Within ML-DFT (PBEsol), Rb6V24Ag3O5 [P-4m2] is found to have a phonon-limited resistivity at 300 K of 50 μΩ cm.
P21/c PrCuS2(001) on Fm-3m RbBr(110) was studied in ML-r²SCAN+rVV10 with HSE06 band edges (remark: 4f levels left out), where its valence offset (film less substrate) equals 2.23 eV.
Within ML-DFT (r2SCAN), tetragonal NiRh14Al [P4/mmm, #123] is found to have an estimated band gap of 0.00 eV.
Ni(111) on Na2O(111) (antifluorite structure) was studied in ML-r²SCAN+rVV10 (remark: this method failed a lab check), where its work of separation equals 0.62 J/m².
Within ML-r²SCAN with HSE06 band edges, the ScPt/AlGaN2(0001) contact (remark: this method failed a lab check) is found to have an electron barrier of 1.67 eV.
Within an ML model of the study of a defect (r²SCAN+rVV10, against HSE06's band edges), interstitial Sn in YCuSnS3 [Cmcm] (remark: further charges may be stable) is found to have a defect's formation energy in mid-gap, under the growth that favours it of 2.11 eV.
In0.25Ga0.75Sb/In0.875Ga0.125As on GaSb(001) was studied in ML-HSE06 + SOC (remark: this method failed a lab check), where its electron barrier from the first layer into the second equals -0.79 eV.
Within ML-DFT (r2SCAN), the (102) surface of Mn4S [P-421c] is found to have a work function of 3.82 eV.
Within ML-r²SCAN+rVV10, trigonal Pd2SnSe3 [P-3m1, #164] is found to have a bulk modulus of 69 GPa.
amorphous Hf95Ag5 oxide was studied in ML-r²SCAN+rVV10 (remark: a learned potential made the glass), where its Young's modulus equals 148 GPa.
Within ML-DFT (r2SCAN), the (10-11) surface of ErCe6Sn6 [P6/mmm] is found to have a work function of 3.45 eV.
Within ML-r²SCAN+rVV10, Pb(111) on top of Pt2Si(101) (ThH2 structure) (remark: this method failed a lab check) is found to have a work of separation of 1.72 J/m².
Within ML-DFT (r2SCAN), orthorhombic Mn7Fe3Si2Ge2 [Cmc21, #36] is found to have a plasma frequency of 2.29 eV.
Within ML-DFT (r2SCAN), tetragonal Nb4Cr28Si3IrC21N7 [I-4, #82] is found to have a phonon-limited resistivity at 300 K of 101 μΩ cm.
ZrVSi on ZnO(10-10) was studied in ML-r²SCAN with HSE06 band edges (remark: this method failed a lab check), where its electron barrier equals -0.20 eV.
Within ML-HSE06 + SOC, the Al0.125Ga0.875P0.375Sb0.625/In0.1875Al0.8125As0.6875Sb0.3125 heterojunction, (001) orientation, at the in-plane lattice constant of InP (remark: this method failed a lab check) is found to have an electron barrier from the first layer into the second of 0.12 eV.
Within ML-r²SCAN+rVV10 with HSE06 band edges, monolayer PdSe2 in contact with RuO2(110) (remark: this method failed a lab check) is found to have an electron barrier of 1.33 eV.
Within ML-DFT (r2SCAN), non-crystalline Si0.67Ta0.33O1.976N0.126 (remark: a learned potential made the glass) is found to have an estimated gap with tail states of 3.27 eV.
Within ML-r²SCAN+rVV10 with HSE06 band edges, C2/c BiO2(100) on P4/nmm LaOF(101) is found to have a valence offset (film less substrate) of 0.17 eV.
Within ML-DFT (r2SCAN), rhombohedral Ba6Mg12In2PdPt2 [R-3m, #166] is found to have an energy of formation of -0.37 eV/atom.
Within ML-r²SCAN+rVV10, Heusler Co2FeGa(100) on top of rhombohedral Ga2O3(0001), coincidence cell 2 (remark: this method failed a lab check) is found to have a work of separation of 2.03 J/m².
Within ML-DD-RSH-CAM, C incorporated on the O sublattice in grossular (Ca3Al2Si3O12) (remark: further charges may be stable) is found to have a transition level above valence band (+1/0) of 4.55 eV.
Within ML-r²SCAN+rVV10, monoclinic CuCrO4 [P2/m, #10] is found to have a plasma frequency of 1.28 eV.
monoclinic MnGa4O8 [C2/m, #12] was studied in ML-hybrid DFT (HSE06), where its estimated band gap equals 3.48 eV.
Within ML-r²SCAN+U, a neutral O vacancy defect in tetragonal CaMn2O4 [I41/amd, #141] (O-rich) is found to have a defect formation energy of 4.06 eV.
A (110)-oriented surface of orthorhombic CdZn4Se4O [Imm2, #44] (from the bulk band edges) was studied in ML-DFT (r2SCAN), where its ionization energy equals 5.92 eV.
Within ML-DFT (r2SCAN), monoclinic Ta2Nb7 [C2/m, #12] is found to have an estimated band gap of 0.00 eV.
Au3Ag on amorphous SiO2 was studied in ML-DFT (r2SCAN) (remark: a learned potential made the glass; this method failed a lab check), where its effective work function equals 4.40 eV.
Mn vacancy hopping in monoclinic Mn2P2O7 [C2/m, #12] (ion charge: 2, path: the easiest) was studied in ML-r²SCAN+U on a learned potential's paths, where its migration barrier equals 1.20 eV.
trigonal Ca2MgZn3P4 [P-3m1, #164] was studied in ML-evGW0, where its estimated band gap equals 1.84 eV.
A (10-1)-oriented surface of monoclinic ZrDy2Nb4Mo [C2/m, #12] was studied in ML-DFT (r2SCAN), where its surface energy equals 1.59 J/m2.
amorphous Si28Zn9Te48Se15 was studied in ML-r²SCAN+rVV10 (remark: a learned potential made the glass), where its density equals 4.27 g/cm³.